Estimated by a model fitted to DFT

Calculations on B on Mg's site next to interstitial Na in rock-salt MgO with ML-HSE06 yield a binding energy (positive if they attract) (Fermi level at the conduction band's bottom) of 1.92 eV.

With ML-HSE06, we obtain for In occupying one Si site immediately neighbouring a single Ag atom replacing Si in silicon (remark: shallow levels aren't counted) a transition level below conduction band (0/-1) of 0.47 eV.

Calculations on the Be_Mo substitutional defect with a single Fe interstitial as its nearest neighbour in molybdenite (MoS2) (space group P63/mmc) with ML-predicted HSE06 (remark: shallow levels aren't counted) yield a -1/-2 thermodynamic level (from VBM) of 1.33 eV.

With estimated HSE06, we obtain for Se replacing a P atom beside a La atom occupying a Ga site in 3C-GaP a complex binding energy, La_Ga(0) + Se_P(+1) → La_Ga–Se_P(+1) of 0.13 eV.

Calculations on silicon replacing a copper atom beside substitutional carbon on the copper sublattice in cuprite Cu2O with ML-HSE06 yield a binding energy with pair and constituents neutral of 1.2 eV.

Calculations on the interstitial Fe atom carrying total charge +2 in SnO2 (rutile) with surrogate r2SCAN yield a hopping barrier for long-range diffusion of 0.58 eV.

With surrogate HSE06, we obtain for the Sr-on-Si substitution adjacent to the N interstitial in α-quartz SiO2 an energy released by the reaction Sr_Si(0) + N_i(+1) → Sr_Si–N_i(+1) of 2.94 eV.

Calculations on Co migration by the interstitial mechanism in GaN (space group P63mc) (wurtzite, charge 0) with estimated r2SCAN yield a migration barrier of 0.7 eV.

Calculations on the As_Al-Mg_Al pair in wurtzite AlN with estimated HSE06 yield a binding energy for E_F pinned at the conduction band's bottom of -0.72 eV.

With ML-estimated HSE06, we obtain for a F atom occupying an O site next to an extra, interstitial Mn atom in zircon-type HfSiO4 an energy released by the reaction F_O(+1) + Mn_i(+1) → F_O–Mn_i(+2) of -0.18 eV.

With estimated HSE06, we obtain for the V_O-Li_i complex in A-La2O3 (remark: shallow levels aren't counted) a (+1/-1) level measured from the valence band maximum of 4.75 eV.

Calculations on an extra K atom between lattice sites adjacent to an interstitial O atom in diamond-cubic Ge with ML-HSE06 yield a binding energy at E_F = the valence band's top of 0.39 eV.

With surrogate HSE06, we obtain for a single Ca atom replacing In with S substituting for O as its nearest neighbour in bixbyite In2O3 a fixed-charge binding energy for Ca_In(-1) + S_O(0) → Ca_In–S_O(-1) of 0.06 eV.

Calculations on Fe substituting for Si in the first coordination shell of Sr on the Si sublattice in β-Si3N4 with ML-HSE06 (remark: shallow levels aren't counted) yield an energy of the 0/-1 transition above the valence band top of 1.36 eV.

With estimated HSE06, we obtain for Sr on Hf's site next to Zn on Hf's site in HfZrO4 (space group Pc) (an ordered alloy) (remark: shallow levels aren't counted) a CBM-referenced depth of ε(-2/-4) of 3.62 eV.

Calculations on a single Y atom replacing Sc immediately neighbouring Ta on the Sc sublattice in bixbyite Sc2O3 with ML-predicted HSE06 yield a complex binding energy with E_F at the conduction band's bottom of 0.31 eV.

Calculations on Sr atom at an interstitial site in charge state +2 in zinc-blende GaAs with surrogate r2SCAN yield a rate-limiting migration barrier of 1.43 eV.

Calculations on a Na atom occupying a Hf site paired with Zr on the Hf site in monoclinic HfO2 with estimated HSE06 yield an energy lowering upon pairing, Na_Hf(-3) + Zr_Hf(0) → Na_Hf–Zr_Hf(-3) of 0.07 eV.

Calculations on La_Cd + V_Cd complex [-1] in zinc-blende CdTe with surrogate r2SCAN yield a diffusion barrier of 1.43 eV.

Calculations on a nearest-neighbor pair of a lithium atom occupying a zinc site and cadmium replacing a gallium atom in InGaZnO4 (space group P2/m) (an ordered alloy) with ML-estimated HSE06 (remark: shallow levels aren't counted) yield a distance of the 0/-1 level below the conduction band of 2.34 eV.

With ML-HSE06, we obtain for interstitial Na beside a Li interstitial in monoclinic ZrO2 (space group P21/c) (remark: shallow levels aren't counted) a transition level above valence band (+2/0) of 4.79 eV.

With ML-HSE06, we obtain for the Fe interstitial next to one Ge atom in place of a host Al atom in sapphire (Al2O3) (remark: shallow levels aren't counted) a ε(+1/0) measured down from the conduction band edge of 2.92 eV.

Calculations on migration of interstitial N in SiC (space group P63mc) (4H, charge -2) with surrogate r2SCAN yield a migration barrier of 2.26 eV.

Calculations on C_Al with a neighbouring V_Al [-2] in AlAs (zinc-blende) with surrogate r2SCAN yield a rate-limiting migration barrier of 2.84 eV.